# Surrogate-model predictions for materials that may not exist

KNbO3/AgTaO3 on LaAl0.75Sc0.25O3(001) by an ML model of a dielectric-dependent hybrid + spin-orbit coupling (remark: this method failed a lab check) => conduction band offset (AgTaO3 relative to KNbO3) 0.91 eV
amorphous Sr45As42Sc13 oxide by ML-r2SCAN (remark: a learned potential made the glass) => ΔE_f -2.76 eV/atom
IrO5P2 in C2 by ML-r2SCAN => shear modulus 29.4 GPa
Cr(110) coating on Si3N4(0001) (α-silicon nitride type) by ML-r2SCAN+rVV10 (remark: this method failed a lab check) => separation work 3.05 J/m^2
Sr3HfTi2O9 in P-3m1, (01-11) surface, from the bulk band edges by ML-HSE06 => valence band maximum below the vacuum level 6.24 eV
Ag2IrLa5 in Pbam, (100)-oriented surface by ML-r2SCAN+rVV10 => work function 2.78 eV
Ca4In5Nb3Zr in P4/mmm by ML-r2SCAN => compression modulus 58 GPa
ML WS2 on an Os(0001) electrode by ML-r2SCAN+rVV10 with HSE06 band edges (remark: this method failed a lab check) => Schottky barrier Φ_n 0.74 eV
SbTe3W2Se2 in Pmn21 by ML-r2SCAN+rVV10 => estimated bandgap energy 0.11 eV
Ta3Nb on top of amorphous Al2O3 by ML-r2SCAN (remark: a learned potential made the glass) => unrelaxed W_sep 3.08 J/m^2
Be4RuZn in F-43m, neutral Ru vacancy, Ru-rich by ML-r2SCAN => formation energy 3.09 eV
C22H34MnN6O12 in P-1, (01-1)-oriented surface by an ML model of the study of adsorption in HSE06+D4 (starting from r2SCAN's structures) => energy of adsorption of OH from the D4-corrected HSE06 hybrid functional 0.88 eV